ML estimates for possibly hypothetical materials:

| compound | functional | remark | result |
|---|---|---|---|
| bilayer CoAsS3 | ML-r²SCAN+rVV10 | this method failed a lab check | ideal work of separation 0.347 J m⁻² |
| β-AlGaO3/β-Al1.5Ga0.5O3 on β-Al0.5Ga1.5O3(010) | an ML model of a dielectric-dependent hybrid with spin–orbit coupling | this method failed a lab check | CBO (β-Al1.5Ga0.5O3 − β-AlGaO3) 0.39 eV |